Machine-learning estimates for materials that may not exist (not calculations)

ML-r2SCAN+U run on Ca14Mn7Zn3FeO28 (space group Pm) finished: energy of formation = -2.64 eV/atom